ML-r2SCAN meta-GGA gives YSi3GePt4Rh2 (P-6m2) a percentage of solar radiation absorbed by an opaque slab of 49.0 %.
ML-HSE06 + spin-orbit coupling gives Si0.25Ge0.75/Si0.8125Ge0.1875 on Si0.75Ge0.25(001) a predicted band gap Eg of the second layer of 1.01 eV.
ML-r2SCAN meta-GGA gives BaPdCu₂ (R3m, no. 160) a bare Drude plasma energy of 4.79 eV.
ML-r2SCAN meta-GGA gives CaMoPdSi₂ (I-4m2, no. 119) a volume per atom of 17.7 Å³ per atom.
ML-r2SCAN meta-GGA gives La₃IrIn₂ (Cmmm, no. 65) an interband ε2 at 5 eV of 7.95.
ML-r²SCAN+rVV10 with HSE06 band edges predicts that P4/nmm SnO(001) on P63/mmc MnTe(10-10) has a ΔEc (film relative to the substrate) of -0.43 eV.
ML-r2SCAN meta-GGA predicts that La₂PtGa₃ (Pmm2, no. 25) has a root-mean-square Fermi velocity of 3.53 ×10⁵ m/s.
ML-r²SCAN+U and PBEsol+U gives SrFeCuO6 (P312) an αel of 20.2 Å³ per formula unit.
ML-r2SCAN meta-GGA gives Mn₂Ga₄Fe₃Co₈ (Pn-3, no. 201) a maximum phonon frequency of 308 1/cm.
ML-r²SCAN + spin-orbit coupling gives Cd₂SbAs (Pca2₁, no. 29) a r2SCAN gap with SOC of 0.26 eV.
ML-DFT (PBEsol) gives GdScGe₄ (Cmmm, no. 65) a spin polarization ratio at the Fermi energy (absolute value) of 0.4 %.
ML-r2SCAN meta-GGA predicts that LaMn₉Si₄ (I4/mcm, no. 140) has a largest local moment of 3.39 Bohr magnetons.
ML-r²SCAN and r²SCAN+rVV10 gives BaCu₂SiTe₄ (I-42m, no. 121) a max. polar LO freq. of 354 1/cm.
ML-r2SCAN meta-GGA gives La₂S₃ (Pnma, no. 62) (at 300 K) a c-axis phonon thermal conductivity kph of 2.39 W/(m K).
ML-r²SCAN+rVV10 predicts that Ga₅Te₃ (Cmmm, no. 65) has a predicted electronic band gap Eg with SOC included of 0.00 eV.
ML-r2SCAN meta-GGA predicts that La₂RuPt₃Al₄ (P-4m2, no. 115) has a bare Drude plasma energy of 3.69 eV.
ML-r2SCAN meta-GGA gives MgBe₂V₂O₈ (P-1, no. 2) an effective mass of electrons along the crystallographic c axis of 7.6 m_0.
ML-r²SCAN+rVV10 predicts that Rb₂SrCaBr₆ (P2₁/c, no. 14) has an E_coh per atom of 3.69 eV atom⁻¹.
ML-r2SCAN meta-GGA predicts that Ti₄Pt₅Pd (P4/mmm, no. 123) has a reflectance at 550 nm of 54.0 %.
ML-r²SCAN+rVV10 predicts that C18H16N4O (C2/c) (at 300 K) has a heat-capacity-weighted anharmonic phonon linewidth as a percentage of frequency of 3.81.
ML-r2SCAN meta-GGA gives Sr₃Ga₈Ge₁₄Ru₃₅Pt₈ (Pbam, no. 55) a SOC-corrected formation energy of -0.28 eV atom⁻¹.
ML-r²SCAN+rVV10 gives a neutral Mg vacancy in MgSnAs2 (R3m) (Mg-rich) a ΔEf without atomic relaxation of 3.65 eV.
ML-r²SCAN+rVV10 predicts that Zn(XeF₂)(BF₄)₂ (P2₁/c, no. 14) has a mdh* of 16.2 m_0.
ML-r²SCAN+rVV10, against HSE06's band edges gives S on Cl's site in Tl6Cd2Br3Cl7 (Cm) an ionization energy of the deepest defect level, measured from the nearer band edge of 0.75 eV.